At the ML-DFT-r2SCAN level, Br1 Ca2 N1 (space group R$\bar{3}$m) (at 300 K) shows a median speed (heat carriers) of 2.86 km/s. At the ML-DFT-r2SCAN level, niobium arsenide (NbAs) (space group I4$_{1}$md) shows a Young's modulus of 253 GPa. At the ML-r²SCAN+U level, lanthanum iron fluoride (LaFeF$_{5}$) (space group C2/c) shows a Curie Weiss temperature of -9 K. At the ML-DFT-r2SCAN level, nickel mercury platinum oxide (NiHgPtO$_{4}$) (space group Imma) shows an estimated least direct gap of 0.55 eV. At the ML-r²SCAN+SOC level, Ga2 O7 Si1 Sr2 (space group P2$_{1}$) shows a conduction spin splitting of 0.0 meV. According to ML-DFT-r2SCAN, potassium strontium aluminum hydride (KSrAlH$_{6}$) (space group F$\bar{4}$3m) has a distance to the next conduction band of 2.34 eV. At the ML-DFT-r2SCAN level, intermetallic La$_{6}$FePd$_{2}$ (space group P2$_{1}$/c) shows a size of the spin polarisation at Fermi level of 2.8 %. At the ML-DFT-r2SCAN level, Ag2 Ba2 F2 Se1 Te1 (space group P4mm) shows an ionic permittivity of 8.4.